Estimated by a model fitted to DFT

[ML-predicted r2SCAN+rVV10] tetragonal Sn(100) with an α-Ti3AlC2(0001) overlayer: work of separation = 3.24 J/m²
[ML-predicted r2SCAN+rVV10] α-Cr2O3(0001) with a tetragonal Ta2Ni(110) overlayer (remark: this method failed a lab check: work of separation): work of separation = 4.55 J/m²
[ML-predicted r2SCAN+rVV10] rhombohedral Y2C(10-14) with a bcc K(110) overlayer: work of separation = 0.5 J/m²
[ML-predicted r2SCAN+rVV10] orthorhombic CaTi2O4(010) with a Td-WTe2(001) overlayer: work of separation = 0.78 J/m²
[ML-predicted r2SCAN+rVV10] rhombohedral MgPSe3(0001) with a tetragonal Nb21S8(100) overlayer (remark: this method failed a lab check: work of separation): work of separation = 2.12 J/m²
[ML-predicted r2SCAN+rVV10] CrB-type NiB(111) with a tetragonal PdHg(110) overlayer: work of separation = 2.27 J/m²
[ML-predicted r2SCAN+rVV10] Au(111) on OsB2(110) (ruthenium diboride structure) (remark: this method has passed no lab check, and failed one on pairs that react): work of separation = 2.42 J/m²
[ML-predicted r2SCAN+rVV10] NaTl-type LiGa(111) with a hexagonal Nb2GaC(0001) overlayer: work of separation = 2.28 J/m²
[ML-predicted r2SCAN+rVV10] cubic Rb2O(100) with a CaFe2O4-type SrIn2O4(001) overlayer: work of separation = 0.8 J/m²
[ML-predicted r2SCAN+rVV10] rhombohedral RbTbSe2(0001) with an A15 Nb3Au(110) overlayer (remark: this method failed a lab check: work of separation): work of separation = 0.6 J/m²
[ML-predicted r2SCAN+rVV10] η′-Cu6Sn5(001) with an orthorhombic Pd3S(001) overlayer: work of separation = 2.65 J/m²
[ML-predicted r2SCAN+rVV10] I4/m Ti5Se4(100) on P6/mmm SrAg5(11-21): work of separation = 1.03 J/m²